Estimated by a model fitted to DFT

Ta4N5(001) (I4/m) on BaTiO3(110) (P4mm) | surrogate r2SCAN+rVV10 (remark: this method failed a lab check: work of separation) | work of separation: 2.14 J/m²
Fddd TiGe2(010) on P63/mmc Tc(10-10) | surrogate r2SCAN+rVV10 | work of separation: 3.9 J/m²
Cd(0001) (P63/mmc) on PdCu3(111) (Pm-3m) | surrogate r2SCAN+rVV10 | work of separation: 2.26 J/m²
TmTl(100) (Pm-3m) on ZnSnF6(11-20) (R-3) | surrogate r2SCAN+rVV10 (remark: this method failed a lab check: work of separation) | work of separation: 4.37 J/m²
Pt(001) on Y2SiO5(−111) (X2 oxyorthosilicate structure) | surrogate r2SCAN+rVV10 (remark: this method failed a lab check: a work of adhesion's change between two substrates) | work of separation: 1.56 J/m²
K(100) (Im-3m) on Au(100) (Fm-3m) | surrogate r2SCAN+rVV10 | work of separation: 1.43 J/m²
IrGe(011) (Pnma) on Rh(111) (Fm-3m) | surrogate r2SCAN+rVV10 | work of separation: 3.4 J/m²
TaB2(10-11) (P6/mmm) on PbSe(110) (Fm-3m) | surrogate r2SCAN+rVV10 (remark: this method failed a lab check: work of separation) | work of separation: 1.12 J/m²
Sr(001) on a MoN-terminated MoN(11−20) substrate | surrogate r2SCAN+rVV10 (remark: this method has passed no lab check, and failed one on pairs that react) | work of separation: 1.79 J/m²
Cu3NbSe4(110) (P-43m) on CuInS2(110) (I-42d) | surrogate r2SCAN+rVV10 | work of separation: 0.75 J/m²
I4/mmm Pa(110) on P63/mmc La(0001) | surrogate r2SCAN+rVV10 | work of separation: 2.45 J/m²
Fm-3m Ir(110) on F-43m ZnS(111)A | surrogate r2SCAN+rVV10 (remark: this method failed a lab check: work of separation) | work of separation: 1.98 J/m²
Pm-3m NiAl(111) on R-3m NaYS2(0001) | surrogate r2SCAN+rVV10 (remark: this method failed a lab check: work of separation) | work of separation: 1.14 J/m²
YbIn(110) (Pm-3m) on Bi2GeTe4(0001) (R-3m) | surrogate r2SCAN+rVV10 (remark: this method failed a lab check: work of separation) | work of separation: 1.04 J/m²
NaScO2(10-14) (R-3m) on GdScO3(100) (Pnma) | surrogate r2SCAN+rVV10 | work of separation: 1.37 J/m²
P213 RhSi(110) on P213 ZrOS(110) | surrogate r2SCAN+rVV10 (remark: this method failed a lab check: work of separation) | work of separation: 1.29 J/m²
Pm-3m LuMg(111) on Fm-3m Ag(111) | surrogate r2SCAN+rVV10 | work of separation: 2.3 J/m²
Cu(111) (Fm-3m) on PbS(111) (Fm-3m) | surrogate r2SCAN+rVV10 (remark: this method failed a lab check: work of separation) | work of separation: 0.73 J/m²
YGa2(0001) (P6/mmm) on MoB2(10-11) (R-3m) | surrogate r2SCAN+rVV10 | work of separation: 3.55 J/m²
PdAs2(100) (Pa-3) on SrHBr(001) (P4/nmm) | surrogate r2SCAN+rVV10 (remark: this method failed a lab check: work of separation) | work of separation: 0.47 J/m²
BiOI(001) (P4/nmm) on Rb2SnCl6(110) (Fm-3m) | surrogate r2SCAN+rVV10 | work of separation: 0.13 J/m²
NdPt2(100) (Fd-3m) on LaMg(110) (Pm-3m) | surrogate r2SCAN+rVV10 | work of separation: 2.71 J/m²
ThRh3(110) (Pm-3m) on Bi2Ru2O7(110) (Fd-3m) | surrogate r2SCAN+rVV10 | work of separation: 3.7 J/m²
In(101) (I4/mmm) on SrH2(011) (Pnma) | surrogate r2SCAN+rVV10 (remark: this method failed a lab check: work of separation) | work of separation: 0.82 J/m²
PdTe(0001) (P63/mmc) on TaSb2(001) (C2/m) | surrogate r2SCAN+rVV10 | work of separation: 2.63 J/m²
Ga4GeO8(001) (C2/m) on Ba2ZrO4(110) (I4/mmm) | surrogate r2SCAN+rVV10 | work of separation: 1.43 J/m²
ZrB12(100) (Fm-3m) on NbRh3(100) (Pm-3m) | surrogate r2SCAN+rVV10 | work of separation: 5.17 J/m²
Fm-3m TaN(100) on P21/m ZrS3(001) | surrogate r2SCAN+rVV10 (remark: this method failed a lab check: work of separation) | work of separation: 1.41 J/m²
TiSi2(001) (Cmcm) on Cr3C2(100) (Pnma) | surrogate r2SCAN+rVV10 | work of separation: 4.21 J/m²
Fm-3m YPo(100) on P63/m PrBr3(11-20) | surrogate r2SCAN+rVV10 (remark: this method failed a lab check: work of separation) | work of separation: 0.49 J/m²
WC(11-20) (P-6m2) on LaGaO3(001) (Pnma) | surrogate r2SCAN+rVV10 (remark: this method failed a lab check: work of separation) | work of separation: 2.01 J/m²
Y5Ge3(10-10) (P63/mcm) on MgB2(10-11) (P6/mmm) | surrogate r2SCAN+rVV10 | work of separation: 2.75 J/m²